Surrogate-model predictions

With estimated r2SCAN+rVV10, we obtain for P-3m1 CaI2(0001) on C2/m Zn2V2O7(110) a W_sep of 0.25 J/m2.

Calculations on YNiSb(110) on top of KH(110) with estimated r2SCAN+rVV10 yield a W_sep of 0.84 J/m2.

Calculations on Pm-3m PrCd(100) on Fm-3m Ir2P(100) with estimated r2SCAN+rVV10 yield a W_sep of 4.74 J/m2.

Calculations on P6222 NbSi2(10-10) on R-3m CaCN2(11-20) with estimated r2SCAN+rVV10 (remark: this method failed a lab check: work of separation) yield a W_sep of 1.23 J/m2.

Calculations on RhTe(101̄0) on top of Sr₂In₂O₅(100) with estimated r2SCAN+rVV10 (remark: this method failed a lab check: work of separation) yield a W_sep of 1.87 J/m2.

With estimated r2SCAN+rVV10, we obtain for NbGa₃(001) on top of Cu₃Au(111) a W_sep of 2.8 J/m2.

Calculations on VP(101̄0) on top of LaPd₃(110) with estimated r2SCAN+rVV10 yield a W_sep of 2.78 J/m2.

Calculations on V(100) on top of ZrSi(010) with estimated r2SCAN+rVV10 yield a W_sep of 3.64 J/m2.

Calculations on Au(100) on top of cubic CuI(100) with estimated r2SCAN+rVV10 (remark: this method failed a lab check: work of separation) yield a W_sep of 1.02 J/m2.

Calculations on RuO₂(101) on top of Os(101̄0) with estimated r2SCAN+rVV10 yield a W_sep of 3.47 J/m2.

Calculations on BaAg₅(0001) on top of Pt(110) with estimated r2SCAN+rVV10 yield a W_sep of 3.23 J/m2.

Calculations on P4/mmm CoPt(101) on P63mc CdSe(10-10) with estimated r2SCAN+rVV10 (remark: this method failed a lab check: work of separation) yield a W_sep of 1.24 J/m2.

With estimated r2SCAN+rVV10, we obtain for TmNiSb(110) on top of SiSe₂(010) a W_sep of 0.85 J/m2.

Calculations on Ti₃AlC(111) on top of rhombohedral Ga₂O₃(0001) with estimated r2SCAN+rVV10 (remark: this method failed a lab check: work of separation) yield a W_sep of 2.64 J/m2.

Calculations on Ta(100) on top of RbGeI₃(110) with estimated r2SCAN+rVV10 (remark: this method failed a lab check: work of separation) yield a W_sep of 2.25 J/m2.

With estimated r2SCAN+rVV10, we obtain for I4/mmm NbGa3(001) on Fd-3m LaRu2(110) a W_sep of 3.43 J/m2.

Calculations on PaAs(100) on top of Co₂AlSi₂(011̄1) with estimated r2SCAN+rVV10 yield a W_sep of 2.28 J/m2.

With estimated r2SCAN+rVV10, we obtain for Pt₂Si(112) on top of LaPt₂(100) a W_sep of 3.22 J/m2.

Calculations on Nb₄AlC₃(0001) on top of RuO₂(110) with estimated r2SCAN+rVV10 yield a W_sep of 4.48 J/m2.

Calculations on MoB(001) on top of Sb₂Te(0001) with estimated r2SCAN+rVV10 yield a W_sep of 1.26 J/m2.

Calculations on NiSb₂(101) on top of AlSb(110) with estimated r2SCAN+rVV10 (remark: this method failed a lab check: work of separation) yield a W_sep of 1.07 J/m2.

With estimated r2SCAN+rVV10, we obtain for WSi₂(110) on top of Hf₅Ge₃(101̄1) a W_sep of 3.46 J/m2.

With estimated r2SCAN+rVV10, we obtain for CoSi₂(111) on top of TaRu(110) a W_sep of 4.41 J/m2.

Calculations on NaInS₂(101̄4) on top of Ca₃WO₆(010) with estimated r2SCAN+rVV10 yield a W_sep of 0.94 J/m2.

With estimated r2SCAN+rVV10, we obtain for NbP(101) on top of Ti₂AlC(0001) a W_sep of 4.83 J/m2.

Calculations on Cu(111) on top of CaF₂(111) with estimated r2SCAN+rVV10 (remark: this method failed a lab check: work of separation) yield a W_sep of 0.43 J/m2.

With estimated r2SCAN+rVV10, we obtain for Na₄OI₂(001) on top of TiS₃(001) a W_sep of 0.26 J/m2.

Calculations on MoP(0001) on top of ScAlN₂(010) [wurtzite (10-10)] with estimated r2SCAN+rVV10 (remark: this method failed a lab check: work of separation) yield a W_sep of 2.49 J/m2.

Calculations on ZrC(100) on top of In(101) with estimated r2SCAN+rVV10 yield a W_sep of 1.53 J/m2.

With estimated r2SCAN+rVV10, we obtain for Nb₃Se₄(112̄0) on top of Ag₂SO₄(111) (remark: this method failed a lab check: work of separation) a W_sep of 0.67 J/m2.

Calculations on CsCuO(100) on top of SrF₂(111) with estimated r2SCAN+rVV10 yield a W_sep of 0.39 J/m2.

With estimated r2SCAN+rVV10, we obtain for Im-3m Mo(110) on P21/c Ca3WO6(010) (remark: this method failed a lab check: work of separation) a W_sep of 2.17 J/m2.